Machine-learning estimates for possibly hypothetical materials.

ML-r2SCAN+rVV10 with HSE06 band edges gives the RuO₂(110)/GaTe monolayer junction (remark: this method failed a lab check) an electron barrier of 1.40 eV.
ML-r2SCAN+rVV10 with HSE06 band edges predicts that monolayer Bi2Te3 on Ru(0001) (remark: this method failed a lab check) has an electron barrier of -0.72 eV.
ML-r2SCAN+rVV10 with HSE06 band edges gives the Sb(01-12)/α-In₂Se₃ monolayer (tetrahedral In down) junction (remark: this method failed a lab check) an electron barrier of 0.35 eV.
ML-r2SCAN+rVV10 with HSE06 band edges gives monolayer PbI2 on TiN(100) (remark: this method failed a lab check) an electron barrier of -0.59 eV.
ML-r2SCAN+rVV10 with HSE06 band edges predicts that the Ni(100)/PdS₂ monolayer junction (remark: this method failed a lab check) has an electron barrier of 0.80 eV.
ML-r2SCAN+rVV10 with HSE06 band edges predicts that monolayer MoTe2 on AuIn2(111) (remark: this method failed a lab check) has an electron barrier of 0.53 eV.
ML-r2SCAN+rVV10 with HSE06 band edges predicts that the Bi(01-12)/WS₂ monolayer junction (remark: this method failed a lab check) has an electron barrier of 0.52 eV.
ML-r2SCAN+rVV10 with HSE06 band edges gives the ZrSiTe/SnS₂ monolayer junction (remark: this method failed a lab check) an electron barrier of 0.30 eV.
ML-r2SCAN+rVV10 with HSE06 band edges gives the VTe₂/WSe₂ monolayer junction (remark: this method failed a lab check) an electron barrier of 1.30 eV.
ML-r2SCAN+rVV10 with HSE06 band edges predicts that the Mo(111)/phosphorene monolayer junction (remark: this method failed a lab check) has an electron barrier of 0.85 eV.
ML-r2SCAN+rVV10 with HSE06 band edges gives monolayer PtS2 on Ni(100) (remark: this method failed a lab check) an electron barrier of 1.25 eV.
ML-r2SCAN+rVV10 with HSE06 band edges predicts that the Ag(100)/SnSe₂ monolayer junction (remark: this method failed a lab check) has an electron barrier of 0.01 eV.